C on As's site in ZnGa2SiAs4 (I-42m) was studied in ML-DD-RSH-CAM (remark: further charges may be stable), where its (-/0) CTL above the VBM equals 0.00 eV.
Within ML-r2SCAN meta-GGA, the neutral point defect V_Ta in Ta4SrO6 (P4/mmm, no. 123) (in the tantalum-rich limit) is found to have a defect formation enthalpy ΔHf of 1.50 eV.